Output of a DFT surrogate for real and hypothetical materials.

According to ML-HSE06, orthorhombic perovskite F3HgK has an optical dielectric constant of 2.45.